A fitted model's guesses for possibly hypothetical materials (not calculations).

ML-DFT-r2SCAN predicts that a-SiO$_{2}$/(Tc,Y)O$_{x}$/a-HfO$_{2}$ (Tc:Y = 50:50 in the interlayer) (remark: a learned potential made the glass; this method failed a lab check; the HfO2 is largely crystalline) has a threshold-voltage change (ΔV$_{TH}$) of -0.296 V.